Surrogate-model predictions

zinc-blende GaP, nearest-neighbor pair of an extra, interstitial sodium atom and tellurium on the phosphorus site / ML-predicted HSE06 (remark: shallow levels aren't counted) / position of the +2/0 level above the VBM 2.16 eV
silicon, Sb on Si's site next to interstitial Co / ML-predicted HSE06 (remark: shallow levels aren't counted) / transition level above valence band (+2/+1) 0.74 eV
cubic yttrium oxide (Ia-3), defect pair of the F interstitial and the vanadium interstitial / ML-HSE06 (remark: shallow levels aren't counted) / ε(2+/1+) − E_v 2.58 eV
4H-SiC (P63mc), nearest-neighbor pair of interstitial Ni and interstitial Fe / surrogate HSE06 (remark: shallow levels aren't counted) / E(0/-1) − E_VBM 2.93 eV